Rough figures, taken from calculations and perturbed at random.

Using approximate r2SCAN meta-GGA, we find that the metastable transition level above valence band (+4/+3) for F on O's site next to N on O's site in rutile SnO2 (P42/mnm) is 0.09 eV.
The approximate r2SCAN meta-GGA result for the metastable transition level above valence band (+5/+4) of the S_{O}–W_{Hf} complex in monoclinic HfO2 (P2_1/c) (remark: a level of S_O–W_Hf may be missing) is about -0.23 eV.
As for the Re impurity in Pd at T = 450 K, the free energy of segregation to grain boundaries with approximate r2SCAN meta-GGA comes out at about -0.50 eV.
As for P substituting for Ge or Si at the Ge/Si(111) heterointerface (1.95×10¹⁴ per cm²), the segregation energy (from the interior of Si) with approximate r2SCAN meta-GGA comes out at 0.02 eV.
In the approximate r2SCAN+rVV10 with HSE06 band edges description of PtS2/HfSSe bilayer (remark: this method failed a lab check: barrier for holes), the hole barrier from the lower sheet into the upper is about 0.43 eV.
The approximate HSE06 hybrid DFT value of the metastable transition level below conduction band (0/-1) for the La_{Al}–Si_{Al} complex in α-Al2O3 is about 2.0 eV.
For the migration barrier (in all three dimensions) for F_{i} diffusion in fluorite-type CoSi2 (remark: The final single points moved r2SCAN's barrier by -0.30 eV, so it depends on the k-points, or on which electronic state a run finds), the approximate r2SCAN meta-GGA value is 1.70 eV.
With approximate HSE06 hybrid DFT, the transition level above valence band (+2/+1) for the Sc_{Mg}–Sc_{Mg} complex in B1 MgO is 4.95 eV.
Approximate HSE06 hybrid DFT predicts the binding energy (positive if they attract) (between neutral defects) for the N_{O}–Va_{O} complex in alpha-quartz GeO2 (P3_121) (remark: N_O–v_O(0) has rearranged away from the named sites) to be about 0.9 eV.
